Learned estimates of DFT results (not first-principles results):

Calculations on the AlxGa1−xAs (x = 0.75)/AlAs1−xPx (x = 0.1875) interface grown on GaAs(001) with ML-HSE06 + spin-orbit coupling (remark: this method failed a lab check) yield a valence-band offset (Al0.75Ga0.25As minus AlAs0.8125P0.1875) of 0.23 eV. With an ML model of a learned potential, we obtain for a-Si0.6Sr0.29Al0.11O1.045N0.406 a specific mass of 3.26 g/cm^3. With ML-DFT (r2SCAN), we obtain for a TiCu/Ge(111) stack a γ_int of -0.36 J m-2. Calculations on Hf3Ni8Cu (R3m) with ML-DFT (r2SCAN) yield a plasma frequency of 2.61 eV. With ML-DFT (r2SCAN), we obtain for ZnCuAuLa (F-43m) a plasma frequency of 5.21 eV. With ML-r2SCAN+rVV10 on a learned potential's paths, we obtain for Fe_i migration in Fe2GeS4 (I-4) (ion charge: 2, path: the easiest) an E_mig of 0.88 eV. With ML-DFT (r2SCAN), we obtain for the Ga3Zr/Al2O3 interface (remark: a learned potential made the glass; this method failed a lab check) a metal gate effective work function of 3.99 eV. With ML-DFT (r2SCAN), we obtain for a TiGe2/6H-SiC(000-1) stack a γ_int of 1.64 J m-2. Calculations on the crystalline HfWC2/HfO2 interface, with 4.5 O/nm² at the interface with ML-DFT (r2SCAN) (remark: a learned potential made the glass) yield a work of separation W_sep without relaxation of 3.34 J m-2. With ML-r2SCAN with HSE06 band edges, we obtain for N on O's site in Ca3Ti2O7 (Cmc21) (in the growth that favours it most) (remark: further charges may be stable) a defect formation energy at mid-gap of 1.99 eV. Calculations on a Hf0.8Y0.2O1.9 gate dielectric on 1L MoSe2 with ML-r2SCAN with hybrid band edges (remark: a learned potential made the glass; this method failed a lab check) yield a CBO (Hf0.8Y0.2O1.9 relative to MoSe2) of 2.18 eV. With ML-DFT (r2SCAN), we obtain for GaV4C2S (P-6m2) a bulk modulus B0 of 194 GPa. Calculations on the Cd3Co/HfO2 interface with ML-DFT (r2SCAN) (remark: a learned potential made the glass; this method failed a lab check) yield a metal gate effective work function of 3.81 eV. With ML-hybrid DFT (HSE06), we obtain for S replacing F (S_F) in Y2K5Si4O13F (P21/m) (remark: further charges may be stable) an acceptor level (0/−1) above Ev of 2.02 eV. With ML-r2SCAN+rVV10, we obtain for a stack of two FeC2N2Te2 monolayers (remark: this method failed a lab check) a W_sep of 0.250 J m-2. With ML-vdW-DF3-opt2, we obtain for Th2BC(40-1) surface (C2/m) a workfunction of 2.92 eV. Calculations on interstitial O in HfGeO4 (P-1) with ML-r2SCAN with HSE06 band edges (remark: further charges may be stable) yield a donor level (+1/0) above Ev of 1.30 eV. Calculations on a film of CuZn(110) on Ni2B(101) with ML-r2SCAN+rVV10 (remark: this method failed a lab check) yield an ideal work of separation of 3.60 J m-2. With ML-DFT (r2SCAN), we obtain for Rb3AsO4 (Pnma) an ε∞ of 2.54. With ML-r2SCAN+rVV10 with HSE06 band edges, we obtain for I41/amd TbPO4(100) with a Fm-3m Pt(111) overlayer (remark: this method failed a lab check; 4f levels left out) an n-type SBH of 4.34 eV. With ML-r2SCAN+rVV10, we obtain for a-(Al2O3)0.493(GeO2)0.343(ZrO2)0.164 (remark: a learned potential made the glass) a Young's modulus (Y) of 136 GPa. With ML-DFT (r2SCAN), we obtain for RhSc3S(100) surface (Cmcm) a surface energy per unit area of 1.21 J m-2. With ML-r2SCAN+rVV10, we obtain for K2Ga(CO3)(PO4) (P-1) a r2SCAN-BTE orientationally averaged lattice thermal conductivity at room temperature in the isotopically pure limit of 1.19 W m-1 K-1. With ML-r2SCAN with hybrid band edges, we obtain for a Ta0.7Lu0.3O2.2 gate dielectric on 1L MoS2 (remark: a learned potential made the glass; this method failed a lab check) a CBO (Ta0.7Lu0.3O2.2 relative to MoS2) of 1.62 eV.